Surrogate-model predictions

corundum (aluminium oxide), scandium replacing aluminum adjacent to interstitial carbon (Sc_Al–Cᵢ) by surrogate HSE06 => Eb for Sc_Al⁰ + Cᵢ⁰ -> (Sc_Al-Cᵢ)⁰ (positive if bound) 0.62 eV
β-gallia, yttrium replacing gallium adjacent to interstitial sodium (Y_Ga–Naᵢ) by ML-estimated HSE06 => Eb for Y_Ga⁰ + Naᵢ⁺ -> (Y_Ga-Naᵢ)⁺ (positive if bound) 0.08 eV
zinc-blende gallium(III) arsenide, sodium replacing gallium adjacent to interstitial nickel (Na_Ga–Niᵢ) by ML-estimated HSE06 => Eb for Na_Ga⁻ + Niᵢ⁰ -> (Na_Ga-Niᵢ)⁻ (positive if bound) 0.89 eV
hafnium dioxide [No. 14], Feᵢ diffusion, monoclinic, neutral by ML-predicted r2SCAN => migration barrier 2.33 eV